Machine-learning estimates, not calculations

Within estimated r²SCAN, interstitial Cu diffusion in tetragonal strontium titanate (I4/mcm) (q=+3) is found to have a migration barrier of 1.52 eV.
Ni migration by the vacancy mechanism in Al2O3 (R-3c) (corundum, on Al's site, paired with a vacancy of Al, charge -2) was studied in ML-predicted r²SCAN, where its migration barrier equals 2.48 eV.
Interstitial Cd diffusion in monoclinic hafnium oxide (P21/c) (q=+2) was studied in ML-r²SCAN, where its migration barrier equals 2.49 eV.
Interstitial Au diffusion in monoclinic zirconia (P21/c) (q=+1) was studied in ML-predicted r²SCAN, where its migration barrier equals 2.33 eV.